Estimates, from a fitted model

# ML-estimated band gap [eV]; ML-estimated energy of formation [eV per atom]; ML-estimated rigidity [GPa]; ML-estimated compression modulus [gigapascals]
Cs4CdI6 = 4.22 -1.54 5.2 10
KZrHSF4 = 4.30 -2.83 14.4 25
Ca2Sb2S3O2 = 2.20 -1.70 20.7 41
LiNa3TiSe4 = 2.27 -1.29 8.8 21
Si6Se10Hg = 2.22 -0.49 11.6 23
Cu3Sb0.5Sn0.5S4 = 0.92 -0.35 26.3 70
HfCdO3 = 4.22 -2.83 69 170
InAg3Te3 = 0.76 -0.24 11.2 32